Rough figures, taken from calculations and perturbed at random

silicon (Si), pair made of Zn on a lattice site and an O interstitial defect
functional: approximate HSE
(−/2−) charge transition level above the VBM: 1.06 eV

m-hafnium dioxide, pair made of substitutional C on the O site and substitutional Nb on the Hf site
functional: approximate HSE
remark: C_O–Nb_Hf(+5) may not be converged
(5+/4+) charge transition level above the VBM: 2.34 eV